* CaC2O2N2 (space group R3c), interstitial H, in the growth that favours it most: ML-r2SCAN with HSE06 band edges (remark: further charges may be stable) formation energy with Fermi level at valence band top (charge 0) 2.54 eV
* copper gallium selenide (CuGaSe2) (space group I-42d, No. 122), F_Se center, at the chemical potential limit most favorable to the defect: ML-r2SCAN with HSE06 band edges (remark: further charges may be stable) formation energy with Fermi level at valence band top (charge 0) 2.12 eV
* Hf2ON2 (space group I4/mmm), S on N's site, in the growth that favours it most: ML-r2SCAN with HSE06 band edges (remark: further charges may be stable) formation energy with Fermi level at valence band top (charge 0) 3.47 eV
* alpha-BaSn(PO4)2, N_O center, at the chemical potential limit most favorable to the defect: ML-r2SCAN with HSE06 band edges (remark: further charges may be stable) formation energy with Fermi level at valence band top (charge 0) 2.80 eV
* CsYS2 (space group R-3m, No. 166), F_S center, at the chemical potential limit most favorable to the defect: ML-r2SCAN+rVV10 with HSE06 band edges (remark: further charges may be stable) formation energy with Fermi level at valence band top (charge 0) 1.12 eV
* NaErS2 (space group R-3m, No. 166), Mn_Er center, at the chemical potential limit most favorable to the defect: ML-r2SCAN with HSE06 band edges (remark: further charges may be stable) formation energy with Fermi level at valence band top (charge 0) 0.60 eV
* barium disilicate (BaSi2O5) (space group C2/c, No. 15), P_Si center, at the chemical potential limit most favorable to the defect: ML-r2SCAN with HSE06 band edges (remark: further charges may be stable) formation energy with Fermi level at valence band top (charge 0) 2.52 eV
* ordered Cd0.25Zn0.75Te (space group P-43m, No. 215), F_Te center, at the chemical potential limit most favorable to the defect: ML-r2SCAN+rVV10 with HSE06 band edges (remark: further charges may be stable) formation energy with Fermi level at valence band top (charge 0) 2.42 eV
* BaSc2Te4 (space group Pnma, No. 62), N_Te center, at the chemical potential limit most favorable to the defect: ML-r2SCAN+rVV10 with HSE06 band edges (remark: further charges may be stable) formation energy with Fermi level at valence band top (charge 0) 2.08 eV
* K2Pd3Se4 (space group Fddd), K on Pd's site, in the growth that favours it most: ML-r2SCAN+rVV10 with HSE06 band edges (remark: further charges may be stable) formation energy with Fermi level at valence band top (charge 0) 2.35 eV
* Na2Li3P5Se6S4 (space group Cmmm), Se on P's site, in the growth that favours it most: ML-r2SCAN+rVV10 with HSE06 band edges (remark: further charges may be stable) formation energy with Fermi level at valence band top (charge 0) 1.53 eV
* cadmium tin phosphide (CdSnP2) (space group P-4m2, No. 115), O_P center, at the chemical potential limit most favorable to the defect: ML-r2SCAN+rVV10 with HSE06 band edges (remark: further charges may be stable) formation energy with Fermi level at valence band top (charge 0) 1.81 eV
* LaSi2P6 (space group Cmc2_1, No. 36), Ge_P center, at the chemical potential limit most favorable to the defect: ML-r2SCAN with HSE06 band edges (remark: further charges may be stable) formation energy with Fermi level at valence band top (charge 0) 0.94 eV
* TlHoS2 (space group R-3m), interstitial S, in the growth that favours it most: ML-r2SCAN+rVV10 with HSE06 band edges (remark: further charges may be stable) formation energy with Fermi level at valence band top (charge 0) 1.67 eV
* Sr2Zr7O16 (space group R-3, No. 148), Ba_Zr center, at the chemical potential limit most favorable to the defect: ML-r2SCAN with HSE06 band edges (remark: further charges may be stable) formation energy with Fermi level at valence band top (charge 0) 5.18 eV
* Cu2Ga2Te3S (space group C2), Mg on Cu's site, in the growth that favours it most: ML-r2SCAN+rVV10 with HSE06 band edges (remark: further charges may be stable) formation energy with Fermi level at valence band top (charge 0) 1.84 eV